Estimated by a model fitted to DFT

- theta-Al$_2$O$_3$, Fe$_{\mathrm{Al}}$–V$_{\mathrm{O}}$: ML-estimated HSE06 binding energy E$_b$ (Fe$_{\mathrm{Al}}^{0}$ + V$_{\mathrm{O}}^{2+}$ -> (Fe$_{\mathrm{Al}}$-V$_{\mathrm{O}}$)$^{2+}$, isolated defects minus complex) 0.24 eV
- 4H-SiC in P63mc, B on C's site next to interstitial F: ML-HSE06 binding energy E$_b$ (B$_{\mathrm{C}}^{0}$ + F$_{\mathrm{i}}^{+}$ -> (B$_{\mathrm{C}}$-F$_{\mathrm{i}}$)$^{+}$, isolated defects minus complex) 2.17 eV